Estimated by a model fitted to DFT

Formula  Space group  Case  Method  Remark  (-/2-) CTL above the VBM [eV]
monoclinic ZrO2  P21/c  As on O's site next to interstitial Fe  ML-estimated HSE06  shallow levels aren't counted  5.13